Learned estimates of DFT results for real and hypothetical materials

[ML-r2SCAN+rVV10] Ba5Ag2Bi5 in C2/m: root mean square (RMS) electron velocity on the Fermi surface = 3.6 ×10⁵ m/s
[ML-r2SCAN+rVV10] CuHf2Te4 in C2/m: root mean square (RMS) electron velocity on the Fermi surface = 4.7 ×10⁵ m/s
[ML-r²SCAN] BiZr2Sb2 in P4/mbm: root mean square (RMS) electron velocity on the Fermi surface = 4.0 ×10⁵ m/s
[ML-r²SCAN] AlZn4Pt5 in P4/mmm: root mean square (RMS) electron velocity on the Fermi surface = 11 ×10⁵ m/s
[ML-r2SCAN+rVV10] Ca7NiBi7Pt9 in P-62m: root mean square (RMS) electron velocity on the Fermi surface = 4.3 ×10⁵ m/s
[ML-r²SCAN] Sc6Bi4SbRh3S2O3 in Imm2: root mean square (RMS) electron velocity on the Fermi surface = 4.2 ×10⁵ m/s
[ML-r²SCAN] AlInCa2 in Fm-3m: root mean square (RMS) electron velocity on the Fermi surface = 10 ×10⁵ m/s
[ML-r²SCAN] SrNiTh2N4 in Cmcm: root mean square (RMS) electron velocity on the Fermi surface = 2.5 ×10⁵ m/s
[ML-r²SCAN] Ba2Pt4Zn3In in P-4m2: root mean square (RMS) electron velocity on the Fermi surface = 5.9 ×10⁵ m/s
[ML-r²SCAN] Cr4AlNiTe8 in F-43m: root mean square (RMS) electron velocity on the Fermi surface = 2.0 ×10⁵ m/s
[ML-r²SCAN] CaC in I41/amd: root mean square (RMS) electron velocity on the Fermi surface = 4.0 ×10⁵ m/s
[ML-r²SCAN] Rh4OZnGa2 in P4/mmm: root mean square (RMS) electron velocity on the Fermi surface = 6.0 ×10⁵ m/s
[ML-r²SCAN] Zn3Au2PtTi3 in P-62m: root mean square (RMS) electron velocity on the Fermi surface = 2.8 ×10⁵ m/s
[ML-r2SCAN+rVV10] Cu4Ag5Sn4Sb2Au5 in Cm: root mean square (RMS) electron velocity on the Fermi surface = 7.9 ×10⁵ m/s
[ML-r²SCAN] CaRhGe in I41md: root mean square (RMS) electron velocity on the Fermi surface = 4.3 ×10⁵ m/s
[ML-r²SCAN] Fe4Al18TaBa in P63mc: root mean square (RMS) electron velocity on the Fermi surface = 2.5 ×10⁵ m/s